Estimated by a model fitted to DFT

- zircon-type HfSiO4, single In atom replacing Hf with Ti substituting for Si as its nearest neighbour: ML-predicted HSE06 (remark: shallow levels aren't counted) thermodynamic -1/-2 level above the valence band 5.2 eV
- zinc-blende GaAs in F-43m, Re on Ga's site next to a vacancy of As: surrogate HSE06 (remark: shallow levels aren't counted) transition level above valence band (+2/+1) 0.09 eV
- 2H-AlN, Si on Al's site next to interstitial Mn: ML-predicted HSE06 (remark: shallow levels aren't counted) transition level above valence band (+2/+1) 2.58 eV
- monoclinic HfO2, first-neighbour pair formed by a single Li interstitial and a single Fe atom replacing Hf: ML-predicted HSE06 (remark: shallow levels aren't counted) +1/0 ionization level above the VBM 0.82 eV
- wurtzite BeO in P63mc, Li on Be's site next to Ti on Be's site: estimated HSE06 (remark: shallow levels aren't counted) transition level above valence band (0/-1) 6.09 eV
- α-quartz GeO2, complex of interstitial H and Lu occupying one Ge site at nearest-neighbour separation: estimated HSE06 (remark: shallow levels aren't counted) (+1/0) level measured from the valence band maximum 1.18 eV
- InGaZnO4 in P2/m, Li substituting for Ga next to an Y atom occupying a Zn site, an ordered alloy: estimated HSE06 (remark: shallow levels aren't counted) transition level for +1/0 relative to the VBM 0.5 eV
- wurtzite GaN in P63mc, one Hf atom in place of a host Ga atom next to a vacant N site: estimated HSE06 (remark: shallow levels aren't counted) +1/0 charge-state transition energy above the VBM 2.41 eV
- diamond cubic Si in Fd-3m, V_Si-Fe_i pair: ML-predicted HSE06 (remark: shallow levels aren't counted) location of ε(+1/0) above the valence band edge 0.12 eV
- m-ZrO2, nitrogen on the oxygen site paired with a nickel atom occupying a zirconium site: ML-HSE06 (remark: shallow levels aren't counted) E(+3/+2) − E_VBM 1.53 eV
- litharge-type SnO, substitutional Sc on the Sn site and one Cr atom in an interstitial position on neighbouring sites: ML-predicted HSE06 (remark: shallow levels aren't counted) (+2/+1) level measured from the valence band maximum 0.42 eV
- h-BN in P6$_{3}$/mmc, complex formed by vanadium at an interstitial site and K at an interstitial site: ML-HSE06 hybrid DFT (remark: shallow levels aren't counted) (2+/3+) defect level above the top of the valence band 1.74 eV
- hexagonal La2O3, substitutional Ca on the La site and an interstitial Co atom on neighbouring sites: estimated HSE06 (remark: shallow levels aren't counted) 0/-1 level relative to the VBM 4.22 eV
- ZnTe in F-43m, one S atom in place of a host Te atom and Si at a site normally held by Te side by side: ML-estimated HSE06 (remark: shallow levels aren't counted) thermodynamic 0/-2 level above the valence band 0.72 eV
- C in Fd-3m, N on C's site next to O on C's site: surrogate HSE06 (remark: shallow levels aren't counted) (+1/0) level measured from the valence band maximum 2.21 eV
- alpha-quartz SiO2 in P3221, Ba occupying one Si site paired with the Al-on-Si substitution at nearest-neighbour distance: ML-estimated HSE06 (remark: shallow levels aren't counted) transition level for -2/-3 relative to the VBM 4.79 eV
- monoclinic Ga2O3, yttrium atom occupying a gallium site beside substitutional sulfur on the oxygen sublattice: surrogate HSE06 (remark: shallow levels aren't counted) ε(+2/0) − E_V 1.71 eV
- 4H-SiC, empty Si lattice site directly beside Ag on the C sublattice: ML-HSE06 (remark: shallow levels aren't counted) thermodynamic -2/-3 level above the valence band 2.91 eV
- wurtzite ZnO, Mo_Zn-Ta_Zn complex: surrogate HSE06 (remark: shallow levels aren't counted) energy of the +5/+4 transition above the valence band top 0.88 eV
- corundum (Al2O3), extra, interstitial Ni atom beside Cu in place of one Al atom: ML-estimated HSE06 (remark: shallow levels aren't counted) energy of the +3/+2 transition above the valence band top 0.3 eV
- periclase (MgO), Fe_i defect with B on the Mg sublattice as its nearest neighbour: estimated HSE06 (remark: shallow levels aren't counted) transition level for +4/+3 relative to the VBM 0.88 eV
- zinc-blende GaSb, first-neighbour pair formed by one B atom in place of a host Ga atom and Na on the Ga sublattice: ML-HSE06 (remark: shallow levels aren't counted) 0/-1 thermodynamic level (from VBM) 0.07 eV
- HfZrO4 in Pc, C at an O site next to an extra, interstitial Na atom, an ordered alloy: ML-HSE06 (remark: shallow levels aren't counted) thermodynamic charge transition level (+3/+1) from the valence band 2.82 eV
- sinoite (Si2N2O), nearest-neighbour configuration of the B-on-Si substitution and substitutional Sn on the Si site: estimated HSE06 (remark: shallow levels aren't counted) transition level for -1/-3 relative to the VBM 5.48 eV